Estimates from a network trained on simulations for known or invented materials.

| compound | symmetry | case | method | remark | result |
|---|---|---|---|---|---|
| Zr6PaGdO16(102) surface | I-4m2, no. 119 | - | ML-r²SCAN | - | surface formation energy 1.25 J m⁻² |
| Sc6RuGe2 | P-62m | - | ML-r²SCAN | - | ΔEf -0.67 eV atom⁻¹ |
| amorphous tin indium gallium aluminum oxide (In/(Sn+In+Ga+Al) = 0.19, Ga/(Sn+In+Ga+Al) = 0.14, Al/(Sn+In+Ga+Al) = 0.09) | - | - | ML-r2SCAN+rVV10 | a learned potential made the glass | Young's modulus (Y) 128 GPa |
| ML PbI2/VTe2 interface | - | - | ML-r2SCAN+rVV10 | - | unrelaxed interfacial cleavage energy 0.20 J m⁻² |
| Sc3Fe4Si4 | Immm | (110) surface | ML-r²SCAN | - | electron work function 3.42 eV |
| Ce2BaK3O6 | P-1, no. 2 | V_Ce^× center, Ce-rich growth conditions | ML-r2SCAN+U | - | E_f 5.95 eV |
| ScY2Si3 | Fmmm, no. 69 | - | ML-r²SCAN | - | shear modulus μ 69 GPa |
| a-SiMgON (24.7 at.% Si, 16.5 at.% Mg, 44.7 at.% O and 14.1 at.% N) | - | - | ML-r2SCAN+rVV10 | a learned potential made the glass | per-atom formation energy -2.50 eV atom⁻¹ |